Machine-learning estimates, not calculations

Compound  Space group  System  Method  Remark  (2+/+) double donor level above the valence band [eV]
monoclinic HfO2  P21/c  In on Hf's site next to interstitial Ni  ML-HSE06  shallow levels aren't counted  1.36